| compound | symmetry | case | functional | remark | result |
|---|---|---|---|---|---|
| Nb3Al2C(110) (P4132) on top of InPS4(100) (I-4) | - | - | ML-r2SCAN+rVV10 | this method failed a lab check | work of separation 2.10 J/m² |
| Be3In2Te5Se3 | I-4, no. 82 | - | ML-r2SCAN+rVV10 | - | bulk modulus 35.2 GPa |
| C12H12O3S | P-1, no. 2 | - | ML-r2SCAN+rVV10 and HSE06 | - | static permittivity 3.71 |
| MgScAlSe4 | Pnma, no. 62 | substitutional N on the Se site | ML-r2SCAN+rVV10 with HSE06 band edges | further charges may be stable | transition level above valence band (0/-1) 0.21 eV |
| Te3Os2Pt2Se5 | R-3 | - | ML-r2SCAN+rVV10 | - | energy of formation -0.25 eV per atom |
| CdBr2(0001) (P63mc) on top of Si2N2O(100) (Cmc21) | - | - | ML-r2SCAN+rVV10 | this method failed a lab check | work of separation 0.34 J/m² |
| ScMn2Al | P4mm, no. 99 | - | ML-DFT-r2SCAN | - | resistivity at 300 K 48 μΩ cm |
| interface of InAlP (In fraction 0.75) with In0.125Al0.375Ga0.5As0.1875Sb0.8125, strained to In0.875Al0.125As (001) | - | - | ML-HSE06 with spin–orbit coupling | this method failed a lab check | electron barrier from the first layer into the second 0.38 eV |
| SiCO3 | C2/c, no. 15 | - | ML-r2SCAN+U and HSE06 | - | electronic permittivity 2.32 |
| Sr4Pt2Bi5 | P2/m, no. 10 | - | ML-DFT-HSE06 | - | estimated band gap 0.00 eV |
| Sr7W3SO15 | Pba2, no. 32 | - | ML-DFT-HSE06 | - | estimated band gap 3.34 eV |
| C13H12O4 | P21, no. 4 | substitutional Cr on the C site | ML-DFT-HSE06 | further charges may be stable | transition level above valence band (+1/0) 1.13 eV |
| amorphous Si51Ti42Al7 oxide | - | - | ML-r2SCAN+rVV10 | a learned potential made the glass | formation energy -3.09 eV/atom |
| Ag2SiS3(10-1) (P21/c)/Cu3AsS4(010) (Pmn21) | - | - | ML-r2SCAN+rVV10 with HSE06 band edges | - | valence offset (film less substrate) -0.62 eV |
| Sr2MgWO6 | I4/m | Al on Mg's site, in the growth that favours it most | ML-r2SCAN with HSE06 band edges | further charges may be stable | formation energy with Fermi level in mid gap -1.30 eV |
| Rb2Na2SiO4 | Pbca | - | ML-DFT-HSE06 | - | estimated band gap 4.92 eV |
| Ga6AsSe9O | P-1, no. 2 | (100) facet | an ML model of the study of adsorption in HSE06+D4 (starting from r2SCAN's structures) | - | adsorption energy of H by HSE06+D4 -0.33 eV |
| AlTa3O9 | P21/m, no. 11 | (10-2) facet | an ML model of the study of adsorption in HSE06 (starting from r2SCAN+U's structures) | - | adsorption energy of H2O by HSE06 -1.15 eV |
| a-In72Se28 | - | - | ML-r2SCAN+rVV10 | a learned potential made the glass | density 6.23 g/cm³ |
| monolayer h-BN on a TiC(100) electrode | - | - | ML-r2SCAN+rVV10 with HSE06 band edges | this method failed a lab check | electron barrier 3.08 eV |
| W3Pt deposited on a-HfSiO4, with 4.5 interfacial O atoms per nm² | - | - | ML-DFT-r2SCAN | a learned potential made the glass; this method failed a lab check | effective work function 4.86 eV |
| Mn6P2Te3 | Cmme, no. 67 | P vacancy | ML-DFT-HSE06 | further charges may be stable | transition level above valence band (+1/0) 0.80 eV |
| amorphous SiO2/HfO2 with an oxide layer of 75% Bi and 25% Mg | - | - | ML-DFT-r2SCAN | a learned potential made the glass; this method failed a lab check; the HfO2 is largely crystalline | threshold shift -0.658 V |
| Ir2B3 | P63/mmc, no. 194 | (10-10) facet | ML-DFT-r2SCAN | - | surface energy 1.75 J/m² |